Predictions of a model fitted to DFT (not simulated directly):

According to ML-r2SCAN, tetragonal Al6PtBa (space group P4/mmm) has a plasma frequency of 4.78 eV.
At the ML-r2SCAN level, triclinic CdSn2CO2F6 (101) (space group P-1) shows an ionization potential of 6.80 eV.
According to ML-r2SCAN, monoclinic Pt4BaO9 (space group C2/c) has a shear modulus of 47.3 GPa.
According to ML-r2SCAN, Pt3GaSi5 (space group Imm2) has a shear modulus of 33.7 GPa.